Predictions of a model fitted to DFT for real and hypothetical materials

ML-r2SCAN with hybrid band edges gives the WSe2 monolayer/a-Ga0.6Sr0.4O1.3 interface (remark: a learned potential made the glass; this method failed a lab check) a conduction band discontinuity (barrier for electrons) of 1.46 eV.